# ML estimates (not calculations)

[ML-DFT-HSE06] Zn2FeNi2Ag4F15 (P2_1/c, monoclinic): high-frequency relative permittivity = 2.69
[ML-DFT-r2SCAN] amorphous Al2O3 covered by LaPt, with 7 interfacial O atoms per nm² (remark: a learned potential made the glass): work of adhesion Wad for rigid separation = 2.81 J m⁻²
[ML-r2SCANh] ScNb(VO4)2(SO4) (Cc, monoclinic): predicted Eg = 3.56 eV
[ML-DFT-r2SCAN] (110)-oriented Ba4Ge4O11 surface (Pmc2_1, orthorhombic): E_vac − E_VBM = 4.45 eV
[ML-r2SCAN with HSE06 band edges] Ba3(AlO3)P (P6_3/mmc, hexagonal), La substitutional on Ba, at the defect's most favorable μ limit (remark: further charges may be stable): defect formation energy at mid-gap = -0.15 eV
[ML-DFT-r2SCAN] SrRh (P6_3/mmc, hexagonal): bulk elastic modulus = 51.7 GPa
[ML-r2SCAN+rVV10] Ra2Ca2PCl5 (P-3m1, trigonal): hole effective mass = 2.14 m_0
[ML-DFT-r2SCAN] (132)-oriented Ti3AlO surface (Cmcm, orthorhombic): E_vac − EF = 3.73 eV